Estimated by a model fitted to DFT

- TiO2 in I41/amd, interstitial zinc diffusion, anatase, charge 0: ML-r2SCAN kinetic barrier to long-range diffusion 0.89 eV
- AlAs, Cd substituting Al and migrating via a Al vacancy [-4], zinc-blende: surrogate r2SCAN hopping barrier for long-range diffusion 1.82 eV
- BAs in F-43m, interstitial Ti atoms carrying total charge +2, zinc-blende: estimated r2SCAN rate-limiting migration barrier 2.54 eV
- LiTaO3 in R3c, copper migration by the interstitial mechanism, rhombohedral, charge 0: ML-estimated HSE06 migration barrier 1.26 eV
- ZnSe in F-43m, Nb on Zn moving with a neighbouring V_Zn in charge state +1, zinc-blende: ML-r2SCAN energy barrier for diffusion (excluding formation) 1.72 eV
- ZnTe, Fe on interstitial sites [+1], zinc-blende: surrogate r2SCAN migration barrier 0.39 eV
- Sc2O3, W on interstitial sites in charge state +2, bixbyite: surrogate r2SCAN migration barrier 1.96 eV
- BeO, +1 state of Ga interstitial, wurtzite: estimated HSE06 activation energy for migration 0.81 eV
- zinc-blende InP, mobile interstitial Mn with charge +1: estimated r2SCAN kinetic barrier to long-range diffusion 0.68 eV
- AlN, Mn substituting Al and migrating via a Al vacancy with charge -3, wurtzite: ML-r2SCAN migration energy 2.4 eV
- hexagonal lanthana in P$\bar{3}$m1, No. 164, interstitial vanadium diffusion, neutral: ML-predicted r2SCAN migration barrier 1.24 eV
- monoclinic HfO2, Fe atom at an interstitial site [+3]: surrogate HSE06 migration barrier 3.29 eV
- WSe2 in P63/mmc, Zr migration by the interstitial mechanism, bulk 2H, charge +2: ML-predicted r2SCAN diffusion barrier 1.83 eV
- Ga2O3, P in interstitial configuration in charge state -1, β-phase: estimated r2SCAN activation energy for migration 1.02 eV